At the ML-r²SCAN+rVV10 level, monoclinic F1 Pb1 S1 in C2/m shows an average electron effective mass of 0.58 m0.
At the ML-r²SCAN, over all directions level, monoclinic As2 Ba2 Se6 Zn1 in P2_1 shows an average electron effective mass of 0.84 m0.